Neural-network predictions for possibly hypothetical materials (not simulated directly)

ML-r2SCAN run on YCo14P8 (Pm) finished: estimated bandgap energy = 0.00 eV
ML-r2SCAN run on Mn4InCo4Si8SnRh6 (P3m1) finished: estimated bandgap energy = 0.00 eV
ML-r2SCAN run on Ag2CsSbSe3S (#148) finished: estimated bandgap energy = 0.88 eV
ML-PBEsol run on Sr16Th13H48 (Fm-3m) finished: estimated bandgap energy = 0.00 eV
ML-r2SCAN run on As4Si (I41/a) finished: estimated bandgap energy = 0.71 eV
ML-r2SCAN run on Os3B4 (P-3m1) finished: estimated bandgap energy = 0.00 eV
ML-r²SCAN+U run on RuMnLaCaO6 (#7) finished: estimated bandgap energy = 0.28 eV
ML-r²SCAN+rVV10 run on LuHfMgH12C18N7 (#186) finished: estimated bandgap energy = 2.86 eV
ML-r2SCAN run on CaCu2Ga3 intermetallic (#191) finished: estimated bandgap energy = 0.00 eV
ML-r2SCAN run on rubidium tantalum sulfide (RbTaS2) (#11) finished: estimated bandgap energy = 0.00 eV
ML-r²SCAN+rVV10 run on In9Eu2As4P5 (#1) finished: estimated bandgap energy = 0.00 eV
ML-r2SCAN run on Ga6Cd3Ca4P2Se13 (#7) finished: estimated bandgap energy = 1.87 eV